Predictions of a model fitted to DFT

Compound; Space group; Method; Shear modulus [GPa]
BaSr5Ga4Ag8; Immm; ML-r2SCAN; 15.8